Surrogate-model predictions

Formula & Space group & Case & Theory & Remark & Result \\
\hline
HfO2 & P21/c & Co migration by the interstitial mechanism, monoclinic, charge +3 & surrogate DFT (r2SCAN) & - & migration barrier 3.69 eV \\
SiC & F$\bar{4}$3m, #216 & migration of the Ba$_\text{Si}$–V$_\text{Si}$ pair, 3C, charge state +2 & ML-estimated DFT (r2SCAN) & - & migration barrier 5.92 eV \\
ordered Hf$_{0.5}$Zr$_{0.5}$O$_2$ & Pc, #7 & complex formed by a K dopant on a Zr site and a Si dopant on an O site, ordered alloy structure & estimated hybrid DFT (HSE06) & shallow levels aren't counted & transition level above valence band (-4/-5) 4.25 eV \\
ZrO$_2$ & P4$_2$/nmc, #137 & Si diffusing interstitially, tetragonal, charge state 0 & surrogate DFT (r2SCAN) & - & migration barrier 1.33 eV \\
wurtzite GaN & - & complex formed by a Si dopant on a N site and the F interstitial & estimated hybrid DFT (HSE06) & shallow levels aren't counted & transition level above valence band (+6/+5) 0.04 eV \\
θ-Al$_2$O$_3$ & - & complex formed by a Si dopant on an Al site and an Y dopant on an Al site & ML-predicted hybrid DFT (HSE06) & - & binding energy (positive if they attract) (Si_Al(-1) + Y_Al(0) → Si_Al–Y_Al(-1)) 0.65 eV \\
rutile SnO$_2$ & P4$_2$/mnm, #136 & complex formed by a S dopant on an O site and an O vacancy & ML-predicted hybrid DFT (HSE06) & - & binding energy (positive if they attract) (S_O(0) + v_O(0) → S_O–v_O(0)) 0.32 eV \\
zincite (ZnO) & - & complex formed by a Mn dopant on a Zn site and a P dopant on an O site & ML-hybrid DFT (HSE06) & - & binding energy (positive if they attract) (Mn_Zn(+2) + P_O(+1) → Mn_Zn–P_O(+3)) 0.72 eV \\